Estimated by a model fitted to DFT

Fm-3m Cu(100)/P4/mbm Hf₃Si₂(111)
functional: surrogate r2SCAN+rVV10
work of separation: 3.3 J/m²

Cmcm CaAg(010)/R-3m BaGeF₆(11-20)
functional: surrogate r2SCAN+rVV10
remark: this method failed a lab check: work of separation
work of separation: 0.7 J/m²

P-4m2 AlInP₂(100) [zincblende (110)]/Pm-3m BaSnO₃(110)
functional: surrogate r2SCAN+rVV10
work of separation: 2 J/m²

P4₂/mnm V₈N(110)/P-4m2 AlInAs₂(100) [zincblende (110)]
functional: surrogate r2SCAN+rVV10
remark: this method failed a lab check: work of separation
work of separation: 2.9 J/m²

P6/mmm VB₂(10-12)/Im-3m Fe(110)
functional: surrogate r2SCAN+rVV10
work of separation: 4.5 J/m²

P4₂/mnm IrO₂(110)/P6₃/mmc PtSn(10-10)
functional: surrogate r2SCAN+rVV10
work of separation: 1.7 J/m²

P-3m1 NiTe₂(0001)/F-43m ScPtSb(100)
functional: surrogate r2SCAN+rVV10
remark: this method failed a lab check: work of separation
work of separation: 1 J/m²